Calculated results with some random noise added

According to approximate HSE06, the Ge_Al-Ge_Al complex in α-alumina (remark: some electrons of Ge_Al–Ge_Al(-4) may be the host's own; some electrons of Ge_Al(-3) may be the host's own) has an association energy for Ge_Al′′′ + Ge_Al′ ⇌ (Ge_Al-Ge_Al)′′′′ (energy cost of separating the pair) of -0.34 eV.
At the approximate r2SCAN level, interstitial helium (He_i) diffusion in zincblende zinc telluride (net charge 0) shows a three-dimensional migration energy of 0.45 eV.
At the approximate HSE06 level, the P_C-Be_C complex in cubic carbon in Fd-3m shows an association energy for neutral pair from neutral constituents (energy cost of separating the pair) of 5.2 eV.
At the approximate r2SCAN level, interstitial arsenic (As_i) diffusion in β-gallium oxide (net charge +5) (remark: r2SCAN's barrier changed by +0.31 eV from the smaller supercell to the larger, so it may not be converged in the cell's size; In r2SCAN a form with the displaced host atom further from the guest, or the host further rearranged, lies up to 0.4 eV below the lowest compact form) shows an energy barrier for migration along [0 0 1] of 0.98 eV.
At the approximate HSE06 level, the Y_Zr-Al_Si complex in zircon (ZrSiO4) shows an association energy for neutral pair from neutral constituents (energy cost of separating the pair) of 0.76 eV.
At the approximate HSE06 level, Sc on Hf's site next to Ti on Hf's site in HfZrO4 in Pc (an ordered alloy) shows an association energy for neutral pair from neutral constituents (energy cost of separating the pair) of 0.03 eV.
At the approximate HSE06 level, the O_S-Mo_W complex in tungstenite (tungsten disulfide) in P6_3/mmc shows an association energy for neutral pair from neutral constituents (energy cost of separating the pair) of -0.19 eV.
At the approximate HSE06 level, the F_O-F_O complex in wurtzite beryllium oxide in P6_3mc (remark: F_O–F_O(-3) may not be converged) shows a triple acceptor level (−2/−3) above Ev of 8.76 eV.
According to approximate HSE06, the F_N-F_N complex in wurtzite gallium nitride has a transition level (+4/+2) above Ev of 1.72 eV.
At the approximate HSE06 level, the Nb_Ti-La_Sr complex in tetragonal strontium titanate in I4/mcm (remark: sensitive to the host's soft mode; the perfect host can distort, which the reference lacks) shows an association energy for neutral pair from neutral constituents (energy cost of separating the pair) of 0.06 eV.
According to approximate r2SCAN, O migration by the interstitial mechanism in WSe2 in P63/mmc (bulk 2H, charge 0) has a 2D migration barrier in the (0 0 1) plane of 2.11 eV.
At the approximate r2SCAN level, interstitial germanium (Ge_i) diffusion in bixbyite indium oxide (doubly positive) shows a three-dimensional migration energy of 0.71 eV.
According to approximate HSE06, the H_i-Al_Ti complex in rutile titanium dioxide (remark: sensitive to the host's soft mode) has a donor level (+1/0) above Ev of 0.85 eV.
According to approximate HSE06, the H_i-Sb_Si complex in diamond cubic silicon in Fd-3m has an association energy for Sb_Si^• + H_i′ ⇌ (Sb_Si-H_i)^× (energy cost of separating the pair) of 0.98 eV.
At the approximate HSE06 level, the Si_B-O_N complex in h-boron nitride shows an association energy for O_N^• + Si_B^• ⇌ (O_N-Si_B)^•• (energy cost of separating the pair) of -0.87 eV.
According to approximate HSE06, the Va_Si-Va_N complex in β-silicon nitride has a donor level (+1/0) above Ev of 0.79 eV.